These calculated values have been blurred a little, so none is exact

formula, symmetry, system, functional, remark, transition level above valence band (-3/-4) [eV]
monoclinic HfO2, P21/c, Mg-on-Hf substitution directly beside Si on the Hf sublattice, approximate HSE06, some electrons of Mg_Hf–Si_Hf(-3) may be the host's own; some electrons of Mg_Hf–Si_Hf(-4) may be the host's own; Mg_Hf–Si_Hf(-4) may not be converged, 5.95